Estimates, from a fitted model

Columns: ML-estimated Debye temperature θ_D [kelvin]; ML-estimated melting point T_m [K]; ML-estimated thermal conductivity [W/(cm K)]; ML-estimated volume modulus [GPa]
CrYb$_3$B$_7$ | 490 2128 0.08 161
AgBaN | 210 1180 0.020 57
FeLiSb | 260 1143 0.043 49.5
hexagonal AgZnAs [P$\bar{6}$2m] | 230 1023 0.016 77
SrCu$_2$As$_{0.79}$Sb$_{1.21}$ | 230 1210 0.15 65
tetragonal FeCrCaAs$_2$ [I4/mmm] | 260 1424 0.029 62
GdLuPd2 | 200 1631 0.30 93
Ag$_2$Ga$_2$As$_3$ | 230 928 0.022 66
Sn$_5$Re$_3$Ce$_2$ | 230 1679 0.023 112
GaAl$_5$Nd$_2$ | 380 1528 0.19 73
Mo$_2$Ag$_5$Rb$_5$S$_{11}$ | 170 939 0.0061 20.2
O$_2$AlC | 750 1508 0.17 124
rhombohedral GdCl$_6$Sn$_4$ [R$\bar{3}$m] | 180 694 0.047 31.4
H$_5$NaBrAs | 200 415 0.016 11.4
indium titanate (In$_2$TiO$_5$) | 480 1969 0.044 174
Ir$_2$CuIn | 260 1599 0.57 216